Estimated by a model fitted to DFT

## ZnSe in F-43m, Hf migration by the interstitial mechanism, zinc-blende, charge +2
ML-r²SCAN results
migration barrier: 1.38 eV

## titanium dioxide (TiO2) in P4_2/mnm, Ru(i) migration, rutile, +3 charge state
surrogate HSE06 results
migration barrier: 2.25 eV